Rough figures, taken from calculations and perturbed at random.

Property: binding energy E_b for F_{O}[+] + N_{O}[-] → (F_{O}–N_{O})[0] (isolated defects minus complex); system: a defect pair of N on the O site and F on the O site (N_{O}–F_{O}) in zircon-type HfSiO4; approximate DFT-HSE06 value: about 0.8 eV.
Here the metastable ε(0/-) − E_v for Sn on the Al site (Sn_{Al}) in w-AlN is given by approximate DFT-HSE06 as 4.5 eV.
The approximate DFT-HSE06 result for the migration energy barrier along the [0 0 1] direction of diffusion of interstitial Zn in β-Si3N4 (neutral) is about 0.20 eV.
In the case of the CdCN2(11-20)/LuNbO4(110) interface, the conduction band offset of CdCN2 with respect to LuNbO4 from approximate r2SCAN+rVV10 with HSE06 band edges is 0.00 eV.
Next is Al on Zn's site next to a vacancy of S in zinc-blende ZnS (F-43m), where approximate DFT-HSE06 puts the ε(+/-) − E_v at about 2.66 eV.
Going by approximate r2SCAN with HSE06 band edges, the barrier height Φ_Bp for GdB2 on CdTe(110) (remark: this method failed its lab check; 4f levels left out) should be 0.9 eV.
